Estimates for ideal, clean interfaces

Calculations on Pm-3m VRh3(111) on Pm-3m TbHg(111) with estimated r²SCAN+rVV10 yield an ideal work of separation of 3.4 J m⁻².

Calculations on Fd-3m C(111) on Cmcm InBr(110) with estimated r²SCAN+rVV10 yield an ideal work of separation of 1.2 J m⁻².

With estimated r²SCAN+rVV10, we obtain for the Al (110) (Fm-3m)/RbErS2 (10-14) (R-3m) interface (remark: this method failed a lab check: work of separation) an ideal work of separation of 0.7 J m⁻².

Calculations on the Mg (10-11) (P6_3/mmc)/CuAl (10-1) (C2/m) interface with estimated r²SCAN+rVV10 yield an ideal work of separation of 1.9 J m⁻².